* ThB2O5 (P2_1/c): ML-HSE06 predicted band-gap energy 6.6 eV
* MgBe6C2N2 (R3m): ML-evGW0 predicted band-gap energy 3.1 eV